Learned estimates of DFT results for known or invented materials (not simulated directly):

[ML-r2SCAN+rVV10] Te0.64Ge0.26Bi0.1 glass (remark: a learned potential made the glass): formation energy = 0.03 eV/atom